# Output of a DFT surrogate for materials that may not exist (not first-principles results)

Within ML-r2SCAN meta-GGA, tetragonal Pd7YbAs2Te2 (I4/mmm, no. 139) is found to have a reflectance (650 nm) of 62 %.